# Surrogate-model predictions for materials that may not exist

We ran ML-r2SCAN+rVV10 with HSE06 band edges on Re(0001) on CaWO4(112) (scheelite structure) and found that its electron injection barrier is 1.4 eV.

We ran ML-DFT (r2SCAN) on Ga$_{4}$MgSc$_{2}$Sn in Cmmm, #65 and found that its estimated bandgap is 0.0 eV.

We ran ML-DFT (r2SCAN) on Ce$_{2}$O$_{8}$PaY in I-4m2, #119 and found that its ΔE$_{f}$ is -3.9 eV per atom.

When amorphous Ge21Si8Te71 is calculated with ML-r2SCAN+D3 (remark: a learned potential made the glass), the energy of formation (E$_{form}$) is 0.1 eV per atom.

When Fe2Si2O7 in P21/c is calculated with ML-r2SCAN+U and HSE06, the static k value is 10.

When P-3m1 Li2CeN2(0001) on R3m InSe(0001) is calculated with ML-r2SCAN+rVV10 (remark: this method failed a lab check), the W$_{sep}$ is 0.4 J/m2.

We ran ML-r2SCAN+rVV10 on MnOPo in Pnma, #62 and found that its ΔE$_{f}$ is -1.1 eV per atom.

When a-Al$_{0.46}$Si$_{0.28}$La$_{0.26}$O$_{1.64}$ is calculated with ML-hybrid DFT (HSE06) (remark: a learned potential made the glass), the estimated bandgap energy with band tails included is 5.5 eV.

When the (112) surface of La3ZrAg12 in P4/mmm is calculated with ML-DFT (r2SCAN), the surface energy per unit area is 0.9 J/m2.

We ran ML-DFT (r2SCAN) on BaCaTaN3 in P-1 and found that its modulus of rigidity (G) is 35 GPa.

When F$_{6}$NRb in R-3m, #166 is calculated with ML-DFT (r2SCAN), the ΔE$_{f}$ is -1.2 eV per atom.

We ran ML-DFT (PBEsol) on Nd$_{5}$NiS$_{4}$ in C2/m, #12 (remark: 4f levels left out) and found that its estimated bandgap is 0.0 eV.